Predictions of a model fitted to DFT (not calculations):

[ML-r²SCAN+rVV10 with HSE06 band edges] monolayer antimonene on Mg(0001) (remark: this method failed a lab check): Ec − EF at the interface = 0.67 eV
[ML-r²SCAN+rVV10 with HSE06 band edges] 1T-TaS2/ML GeS (remark: this method failed a lab check): Ec − EF at the interface = 1.94 eV
[ML-r²SCAN+rVV10 with HSE06 band edges] CuZn(110)/ML SnSe (remark: this method failed a lab check): Ec − EF at the interface = 0.76 eV
[ML-r²SCAN+rVV10 with HSE06 band edges] Pb(110)/ML PbI2 (remark: this method failed a lab check): Ec − EF at the interface = -0.28 eV
[ML-r²SCAN+rVV10 with HSE06 band edges] monolayer WSe2 on Ru(10-10) (remark: this method failed a lab check): Ec − EF at the interface = 0.85 eV
[ML-r²SCAN+rVV10 with HSE06 band edges] HfSiS/ML PdSe2 (remark: this method failed a lab check): Ec − EF at the interface = 1.02 eV
[ML-r²SCAN+rVV10 with HSE06 band edges] monolayer MoS2 on Rh(111) (remark: this method failed a lab check): Ec − EF at the interface = 0.86 eV
[ML-r²SCAN+rVV10 with HSE06 band edges] monolayer h-BN on PtTe2 (remark: this method failed a lab check): Ec − EF at the interface = 3.18 eV
[ML-r²SCAN+rVV10 with HSE06 band edges] monolayer PdS2 on Au(111) (remark: this method failed a lab check): Ec − EF at the interface = 0.59 eV
[ML-r²SCAN+rVV10 with HSE06 band edges] Sn(101)/ML PtSe2 (remark: this method failed a lab check): Ec − EF at the interface = 0.73 eV
[ML-r²SCAN+rVV10 with HSE06 band edges] Sn(101)/ML MoSi2N4 (remark: this method failed a lab check): Ec − EF at the interface = 0.44 eV
[ML-r²SCAN+rVV10 with HSE06 band edges] PdBi2/ML phosphorene (remark: this method failed a lab check): Ec − EF at the interface = 0.33 eV
[ML-r²SCAN+rVV10 with HSE06 band edges] Pt(100)/ML antimonene (remark: this method failed a lab check): Ec − EF at the interface = 0.99 eV
[ML-r²SCAN+rVV10 with HSE06 band edges] TaSe2/ML InSe (remark: this method failed a lab check): Ec − EF at the interface = 1.41 eV
[ML-r²SCAN+rVV10 with HSE06 band edges] ZrN(100)/ML GaS (remark: this method failed a lab check): Ec − EF at the interface = 0.43 eV
[ML-r²SCAN+rVV10 with HSE06 band edges] IrO2(110)/ML phosphorene (remark: this method failed a lab check): Ec − EF at the interface = 0.30 eV
[ML-r²SCAN+rVV10 with HSE06 band edges] CuZn(110)/ML BiOCl (remark: this method failed a lab check): Ec − EF at the interface = -0.12 eV
[ML-r²SCAN+rVV10 with HSE06 band edges] TaSe2/ML SnO (remark: this method failed a lab check): Ec − EF at the interface = 3.06 eV
[ML-r²SCAN+rVV10 with HSE06 band edges] TiS2/ML SnS (remark: this method failed a lab check): Ec − EF at the interface = 1.89 eV
[ML-r²SCAN+rVV10 with HSE06 band edges] Au(110)/ML ZrS3 (remark: this method failed a lab check): Ec − EF at the interface = 0.11 eV
[ML-r²SCAN+rVV10 with HSE06 band edges] ZrSiS/ML GaSe (remark: this method failed a lab check): Ec − EF at the interface = 1.49 eV
[ML-r²SCAN+rVV10 with HSE06 band edges] ZrSiS/ML MoSSe (Se side down) (remark: this method failed a lab check): Ec − EF at the interface = 1.25 eV
[ML-r²SCAN+rVV10 with HSE06 band edges] TiSe2/ML BiOCl (remark: this method failed a lab check): Ec − EF at the interface = 0.79 eV
[ML-r²SCAN+rVV10 with HSE06 band edges] TaSe2/ML Bi2Te3 (remark: this method failed a lab check): Ec − EF at the interface = 0.32 eV